Estimates, from a fitted model

Columns: ML-estimated band-gap energy [electron volts]; ML-estimated melting point T_m [kelvin]; ML-estimated bulk modulus [GPa]
KTi3BO8 3.3 1620 120
Cu2N8Se3Br2 2.2 472 16
Bi3.8Er0.2S4Br3Cl 1.8 821 28
Cd2GdInTe5 1.2 1127 32
BaHfSe3 [Pnma] 1.4 1784 63
In13.95Bi12.05S38 1.4 1117 43
CuInSe1.1S0.9 [I-42d] 1.2 1245 61
AgBOS 3.1 875 34
K2SrGeS4 3.8 1298 27
Rb0.6Cs0.4O3 [P21/c] 2.4 557 17
CdRuSb6 0.34 957 66
Ba2Mg0.9Zn0.1MoO6 2.7 2038 130
Rb0.3Cs0.7Sn2Cl5 3.9 604 16
EuPH5CIO4 2.9 753 27
Ca14Ge3N14Zn 2.2 1668 90
Cu0.51Mg0.49Au2O4 1.6 1207 120
GeSe0.92S0.08 1.2 848 36
ordered MgTe0.75Se0.25 3.4 1487 43
CaMo0.85W0.15O4 4.3 1725 80
Ag9SbSe2Te6W 0.68 914 37
CsGeNbSe5 1.4 1087 20
BaNd2ZnS4.8Se0.2 2.6 1658 65
CdF6GdLi 7.7 1187 73
Zn2TeCrO7 2.7 1470 150
O9Te3Tl2 2.3 1101 80
InAlS3 [Cmc21] 2.9 1240 38
CsPO3 7.3 981 24
MnS7TeV2 1.0 916 30
Sr0.3Ba0.7MgF4 9.6 1219 61
TiInAgS4 1.0 1174 69
CuSe3Ta 0.78 1269 39
LiO2Pr 4.8 1865 110